crystal; symmetry; system; theory; antisite pair formation energy (nearby sites) [eV]
Sc2CO5; C2/c; Sc and C on each other's sites, charge: 0; ML-r2SCAN; 4.5